Estimates for ideal, clean interfaces

## rhombohedral Y6WO12 (11-20) with a cubic PtSn2 (111) overlayer
ML-predicted r2SCAN+rVV10 results
remark: this method failed a lab check: work of separation
work of separation: 0.8 J/m2

## pyroxene-type BiGaO3 (100) with an orthorhombic Pb3O4 (100) overlayer
ML-predicted r2SCAN+rVV10 results
work of separation: 0.7 J/m2

## SiO2 (110) (I-42d) with a monoclinic TaSb2 (001) overlayer
ML-predicted r2SCAN+rVV10 results
remark: this method failed a lab check: work of separation
work of separation: 2 J/m2

## cubic LaPd3 (100) with a tetragonal ZrAl3 (001) overlayer
ML-predicted r2SCAN+rVV10 results
work of separation: 5 J/m2

## monoclinic InTaO4 (110) with a hexagonal ZnO (11-20) overlayer
ML-predicted r2SCAN+rVV10 results
work of separation: 1.1 J/m2

## matlockite-type BaHBr (001) with a cubic AuZn (110) overlayer
ML-predicted r2SCAN+rVV10 results
remark: this method failed a lab check: work of separation
work of separation: 0.5 J/m2

## TiAl(101) on VN(110) (rock salt structure)
ML-predicted r2SCAN+rVV10 results
remark: this method has passed no lab check, and failed one on pairs that react
work of separation: 3.8 J/m2

## R-3m Pt3Te4(0001) on P6322 Ni3N(0001)
ML-predicted r2SCAN+rVV10 results
work of separation: 2.1 J/m2